{"formula": "Ag(Sb) alloy at 850 K", "xc": "ML-r²SCAN", "Gibbs free energy of grain boundary segregation [eV]": -0.15}
{"formula": "Co(Cl) alloy at 600 K", "xc": "ML-r²SCAN", "Gibbs free energy of grain boundary segregation [eV]": -1.24}